Surrogate-model predictions

| formula | method | remark | work of separation [J/m²] |
|---|---|---|---|
| PtSe2 (0001) [P-3m1] with a Cu (111) [Fm-3m] overlayer | ML-r2SCAN+rVV10 | - | 1.3 |
| Nb(110) on HfGeO4(001) (scheelite structure) | ML-r2SCAN+rVV10 | this method failed a lab check: a work of adhesion's change between two substrates | 3 |